ML-r²SCAN+rVV10 shifted to the HSE06 gap predicts that LaBiBr6 (C2) has a refractive index at 589 nm of 2.14. ML-DFT (r2SCAN) predicts that Cu5Ni6Ti (P2/m, no. 10) has a plasmonic quality −ε1/ε2 at 633 nm of 0.38. ML-rev-vdW-DF2 gives LaS4Y (P21, no. 4) a volume of 21.8 Å³/atom. ML-r²SCAN+U predicts that Ca3FeO7Sb (I4mm, no. 107) has a vibrational free energy (200 K) of 49.1 meV/atom. ML-DFT (r2SCAN) predicts that Co4TiZn3 (I4/mmm, no. 139) has a rms Fermi velocity of 2.76 ×10⁵ m/s. ML-DFT (r2SCAN) gives AlO14Ru4Y3 (Fd-3m, no. 227) a vibrational free energy (600 K) of -32 meV/atom. ML-r²SCAN+rVV10 with HSE06 band edges predicts that a S_Se center in ordered W0.5Mo0.5TeSe (P-6m2, no. 187) (remark: further charges may be stable) has a transition level below conduction band (0/-1) of 0.01 eV. ML-DFT (r2SCAN) gives Ge2SnSr6 (Immm, no. 71) a cohesive energy of 3.04 eV/atom. ML-r²SCAN with HSE06 band edges gives a N_O center in Ba4Nb2O12Te (R3m, no. 160) (in the growth that favours it most) (remark: further charges may be stable) a formation energy with Fermi level at valence band top (charge +1) of 3.35 eV. ML-r²SCAN+rVV10 predicts that RuSe32Te7 (P1, no. 1) has a distance to the next valence band of its spin of 0.088 eV. ML-DFT (r2SCAN) gives Ga2Mg6Sr2Zn5 (P3m1, no. 156) a resistivity times mean free path along best axis of 15.3 ×10⁻¹⁶ Ω m². ML-DFT (r2SCAN) gives BNi2Sr (Cmcm, no. 63) a width of hyperbolic range of 0.001 eV. ML-r²SCAN+rVV10 shifted to the HSE06 gap predicts that Br2Cs2F4Sn (I4/mmm, no. 139) has a Abbe number of 43.7. ML-r²SCAN shifted to the HSE06 gap predicts that Ac2H3La4N3Se3 (Pna21, no. 33) has a birefringence at 589 nm of 0.051. ML-DFT (r2SCAN) gives Mg2O11Ta3Y (Immm, no. 71) a mean sound speed of 4.03 km/s. ML-r²SCAN+rVV10 gives an Al(001)/Ti-terminated Ti2AlN(0001) stack (remark: this method failed a lab check) a contact angle of 0 degrees.